Machine-learning estimates, not calculations

{"compound": "rock-salt MgO", "system": "vacant O site directly beside the Mn_i defect", "method": "surrogate HSE06", "binding energy associated with v_O(+2) + Mn_i(+3) → v_O–Mn_i(+5) [eV]": -1.99}
{"compound": "baddeleyite (ZrO2)", "system": "substitutional Ge on the Zr site and a single In atom replacing Zr side by side", "method": "estimated HSE06", "fixed-charge binding energy (q = 0) [eV]": 0.47}
{"compound": "2H-WSe2", "space_group": "P63/mmc", "system": "Nb occupying one W site directly beside interstitial Se", "method": "ML-HSE06", "binding energy (positive if they attract) (between neutral defects) [eV]": 0.39}
{"compound": "germanium", "system": "nearest-neighbour configuration of H at an interstitial site and substitutional O on the Ge site", "method": "estimated HSE06", "association energy for O_Ge(0) + H_i(-1) → O_Ge–H_i(-1) [eV]": 1.9}
{"compound": "monoclinic HfO2", "space_group": "P21/c", "system": "C_O-Mo_Hf complex", "method": "surrogate HSE06", "binding energy (positive if they attract) (between neutral defects) [eV]": 3}
{"compound": "Si-I", "system": "substitutional sulfur on the silicon sublattice next to interstitial lithium", "method": "surrogate HSE06", "binding energy (positive if they attract) (S_Si(+1) + Li_i(+1) → S_Si–Li_i(+2)) [eV]": -0.16}
{"compound": "HfZrO4", "space_group": "Pc", "system": "nearest-neighbor pair of a H_i interstitial and Si replacing an O atom, an ordered alloy", "method": "estimated HSE06", "binding energy (positive if they attract) (Si_O(-2) + H_i(-1) → Si_O–H_i(-3)) [eV]": 0.36}
{"compound": "Cu2O", "space_group": "Pn-3m", "system": "nearest-neighbour pair of P at a site normally held by Cu and Sb at a site normally held by Cu", "method": "ML-predicted HSE06", "complex binding energy, P_Cu(0) + Sb_Cu(+1) → P_Cu–Sb_Cu(+1) [eV]": 0.5}
{"compound": "diamond (C)", "system": "interstitial fluorine paired with a potassium atom at an interstitial site", "method": "ML-estimated HSE06", "complex binding energy, F_i(-1) + K_i(+1) → F_i–K_i(0) [eV]": 1.59}
{"compound": "anatase TiO2", "system": "F on O's site next to interstitial Cu", "method": "ML-estimated HSE06", "binding energy in the neutral charge state [eV]": -0.07}
{"compound": "cassiterite (SnO2)", "system": "As-on-Sn substitution and H at an interstitial site side by side", "method": "ML-predicted HSE06", "binding energy (positive if they attract) (As_Sn(+1) + H_i(+1) → As_Sn–H_i(+2)) [eV]": -0.15}
{"compound": "quartz-type GeO2", "system": "Zr_Ge-V_Ge complex", "method": "ML-HSE06", "binding energy of the pair in charge state -4 [eV]": 1.05}
{"compound": "GaN (gallium nitride)", "system": "defect pair of a vanadium interstitial and a Zr atom occupying a Ga lattice site", "method": "ML-estimated hybrid DFT (HSE06)", "binding energy (positive if they attract) (Zr_Ga(+1) + vanadium_i(0) + e⁻ → Zr_Ga–vanadium_i(0)) [eV]": 0.63}
{"compound": "β-Si3N4", "system": "H atom at an interstitial site beside Sn substituting for Si", "method": "ML-predicted HSE06", "binding energy (positive if they attract) (Sn_Si(-2) + H_i(-1) → Sn_Si–H_i(-3)) [eV]": -0.71}
{"compound": "4H-SiC", "system": "B substituting for C with the S_Si substitutional defect as its nearest neighbour", "method": "ML-estimated HSE06", "fixed-charge binding energy for B_C(-1) + S_Si(+2) → B_C–S_Si(+1) [eV]": 2.18}
{"compound": "alpha-quartz SiO2", "space_group": "P3221", "system": "nearest-neighbour configuration of the Nb-on-Si substitution and Li at an interstitial site", "method": "ML-HSE06", "complex binding energy, Nb_Si(0) + Li_i(+1) → Nb_Si–Li_i(+1) [eV]": 0.27}
{"compound": "α-Al2O3", "space_group": "R-3c", "system": "Hf on Al's site next to P on O's site", "method": "ML-HSE06", "binding energy (attraction positive) for Hf_Al(-1) + P_O(-1) → Hf_Al–P_O(-2) [eV]": 0.53}
{"compound": "crystalline InGaZnO4, with Ga and Zn ordered in rows", "system": "nearest-neighbour configuration of one Ta atom in place of a host Zn atom and Cd substituting for In", "method": "ML-estimated HSE06", "binding energy with the Fermi level at the valence band's top [eV]": 0.31}
{"compound": "ceria (CeO2)", "space_group": "Fm-3m", "system": "Te-on-O substitution with an interstitial Ni atom as its nearest neighbour", "method": "estimated HSE06", "complex binding energy for total charge -2 [eV]": 0.82}
{"compound": "zinc-blende GaP", "system": "Sb_Ga-H_i complex", "method": "ML-predicted HSE06", "complex binding energy for total charge +3 [eV]": -0.78}
{"compound": "tetragonal SrTiO3", "system": "single Fe interstitial paired with interstitial Cu at nearest-neighbour distance", "method": "surrogate HSE06", "equilibrium binding energy at the conduction band's bottom [eV]": 0.2}
{"compound": "A-type La2O3", "system": "nearest-neighbor pair of Si at a La site and substitutional Al on the La sublattice", "method": "surrogate HSE06", "binding energy (positive if they attract) (between neutral defects) [eV]": 0.21}
{"compound": "SiGe, ordered as zinc blende (the real alloy is random)", "system": "interstitial F next to interstitial O", "method": "estimated HSE06", "reaction energy gain for F_i(-1) + O_i(0) → F_i–O_i(-1) [eV]": 0.48}
{"compound": "rhombohedral LaAlO3", "space_group": "R-3c", "system": "Sc_Al substitutional defect adjacent to Be on the La sublattice", "method": "surrogate HSE06", "charge-conserving binding energy for Be_La(+2) + Sc_Al(+1) → Be_La–Sc_Al(+3) [eV]": 0.59}